RbPuSnSe3 [P21/m] by ML-hybrid DFT (HSE06) → estimated VBM–CBM gap 1.52 eV
Na4ZnP2 [C2] by ML-hybrid DFT (HSE06) → estimated VBM–CBM gap 1.51 eV